Rough figures, taken from calculations and perturbed at random

approximate HSE run on alpha-aluminum(III) oxide, substitutional titanium on the aluminum site neighboring the hydrogen interstitial finished: binding energy (positive if they attract) (Ti_Al(0) + H_i(-1) → Ti_Al–H_i(-1)) = 0.86 eV